Estimates, from a fitted model

# ML-estimated work function [electronvolts]; ML-estimated formation enthalpy [eV/atom]
CeN2: 2.93, -1.33
CsFe2Cl5 (No. 140): 3.95, -1.48
Fe2Co12Mo: 4.77, 0.00
GaOs (F-43m): 4.78, -0.12
KAsS2: 4.53, -0.73
V6Pd (No. 148): 4.53, -0.11
H6CGeBr3N: 4.78, -0.43
CeIr2.93B2.93: 3.33, -0.64